crystal, symmetry, functional, ΔEf [eV per atom]
monoclinic C12H7Cl2NO6, Pc, ML-r²SCAN+rVV10, -0.29